Rough figures, taken from calculations and perturbed at random

crystal, space group, case, functional, remark, result
4H-SiC, -, one C atom in an interstitial position next to the F interstitial, approximate HSE06, the host may rearrange around C_i–F_i(0), binding energy for all-neutral constituents 3.37 eV
monoclinic HfO2, -, Lu_Hf-V_O complex, approximate HSE06, -, binding energy of the complex formed via Lu_Hf(-1) + v_O(-1) → Lu_Hf–v_O(-2) -0.52 eV
molybdenite (MoS2), P63/mmc, O_S-Ti_Mo pair, approximate HSE06, -, binding energy (Fermi level at mid-gap) 0.41 eV
α-GaN, -, Li on Ga's site next to O on N's site, approximate HSE06, -, energy of the +1/0 transition above the valence band top 0.49 eV
zinc-blende AlAs, -, O on As's site next to a vacancy of Al, approximate HSE06, v_Al can rearrange into a lower defect, binding energy (positive if they attract) (O_As(+1) + v_Al(-2) → O_As–v_Al(-1)) 2.18 eV
TaN, P-6m2, "Ni_Ta with a neighbouring V_Ta, WC-type", approximate r2SCAN, -, migration barrier (within the (0 0 1) plane) 2.78 eV
wurtzite AlN, -, extra H atom between lattice sites and substitutional B on the Al site side by side, approximate HSE06, -, pair binding energy (B_Al(0) + H_i(-1) → B_Al–H_i(-1)) 0.21 eV
diamond cubic Si, Fd-3m, P_Si-O_i complex, approximate HSE06, -, binding energy (positive if they attract) (P_Si(+1) + O_i(0) → P_Si–O_i(+1)) 0.17 eV
zinc-blende GaAs, -, Te substituting for As and substitutional Cu on the Ga site side by side, approximate HSE06, -, binding energy (positive if they attract) (between neutral defects) 1.94 eV
La2O3, P-3m1, "Fe(i)^+1, hexagonal, unpaired electrons: 3", approximate r2SCAN, -, rate-limiting migration barrier (within the (0 0 1) plane) 0.63 eV
cubic BAs, F-43m, Be on B's site next to C on As's site, approximate HSE06, -, -1/-2 transition level relative to the CBM (downward) 1.59 eV
β-Ga2O3, -, N on O's site next to a vacancy of Ga, approximate HSE06, N_O–v_Ga can rearrange into a lower defect; v_Ga can rearrange into a lower defect, binding energy associated with N_O(0) + v_Ga(-3) → N_O–v_Ga(-3) -0.17 eV
sphalerite-type CdTe, -, first-neighbour pair formed by the V_Cd defect and substitutional As on the Te site, approximate HSE06, As_Te–v_Cd can rearrange into a lower defect, pair binding energy at total charge -2 0.11 eV
HfZrO4, Pc, "Si_Hf-O_i complex, an ordered alloy", approximate HSE06, -, energy of the +2/0 transition above the valence band top 1.21 eV
monoclinic ZrO2, -, Ge substituting for Zr paired with Si on the Zr site, approximate HSE06, -, reaction energy gain for Ge_Zr(0) + Si_Zr(0) → Ge_Zr–Si_Zr(0) 0.51 eV
SrTiO3, -, "interstitial Ru atoms with charge +1, tetragonal, unpaired electrons: 1", approximate r2SCAN, "The search reached its limit of time before it had tried every likely hop, so a lower path is likelier than usual; The lowest form's or the saddle's largest moves, in the smaller cell and then in HSE06, add up to over 0.8 Å, so HSE06's value is less sure", kinetic barrier to long-range diffusion (in all three dimensions) 1.68 eV
anatase TiO2, -, vacancy of O next to interstitial H, approximate HSE06, the atom fills the vacancy, neutral complex dissociation energy 0.89 eV
c-In2O3, -, Zn replacing an In atom next to a vacant In site, approximate HSE06, the host may rearrange around Zn_In–v_In(+2); the host may rearrange around Zn_In(+1); the host may rearrange around v_In(+1), defect-pair binding energy for Zn_In(+1) + v_In(+1) → Zn_In–v_In(+2) 0.87 eV
zircon-type HfSiO4, -, substitutional P on the Si site next to substitutional B on the Si site, approximate HSE06, -, pair binding energy at total charge +1 -0.01 eV
α-Al2O3, -, carbon at an oxygen site next to nitrogen in place of one oxygen atom, approximate HSE06, -, -1/-2 level below the conduction band minimum 2.71 eV
bixbyite Y2O3, -, Ca_Y-N_O pair, approximate HSE06, -, "+3/+2 level, VBM-referenced 1.76 eV"
α-quartz SiO2, -, nearest-neighbour pair of a single As atom replacing Si and one B atom in place of a host Si atom, approximate HSE06, -, binding energy in the neutral charge state 4.33 eV
bulk hexagonal BN, -, complex of a B_N substitution and Be on the B site, approximate HSE06, -, pair binding energy (B_N(0) + Be_B(0) → B_N–Be_B(0)) 2.18 eV
GaSb, -, "-2 state of Hf_Ga + V_Ga complex, zinc-blende", approximate HSE06, "At the lowest form or the saddle a carrier is only weakly bound, and spreads over much of the supercell", kinetic barrier to long-range diffusion (in all three dimensions) 2 eV